ML-r²SCAN+rVV10 predicts that Ca3La2O6 [R-3] has a bulk elastic modulus of 100 GPa.
ML-r²SCAN+rVV10 gives Gd4IrTe3 [P21/m] a bulk elastic modulus of 60 GPa.
ML-DFT-r2SCAN predicts that Sr4Ca4MgSn16Pd [Pmm2] has a bulk elastic modulus of 40.3 GPa.
ML-r²SCAN+rVV10 predicts that ZnTe4PdAu2 [I4/mmm] has a bulk elastic modulus of 73 GPa.
ML-DFT-r2SCAN gives MgAl2N2 [P63/mmc] a bulk elastic modulus of 154 GPa.
ML-r²SCAN+rVV10 predicts that Ti4In2NO [P-3m1] has a bulk elastic modulus of 149 GPa.
ML-DFT-r2SCAN predicts that Ba2Ca2In2N [I41/amd] has a bulk elastic modulus of 35.6 GPa.
ML-DFT-r2SCAN predicts that Y2Rh3In5 [Cmc21] has a bulk elastic modulus of 102 GPa.